cubic NiAl(110) grown on rhombohedral InF3(11-20); ML-r²SCAN+rVV10; closest atomic contact across the interface 1.8 Å
hexagonal Nd(0001) grown on hexagonal BN(0001); ML-r²SCAN+rVV10; closest atomic contact across the interface 2.9 Å
C2/m Gd3BiO3(100) on P63/mmc Ta2GaC(0001); ML-r²SCAN+rVV10; closest atomic contact across the interface 2.2 Å
cubic Cs2SnCl6(111) grown on orthorhombic SrCaSi(001); ML-r²SCAN+rVV10; closest atomic contact across the interface 2.8 Å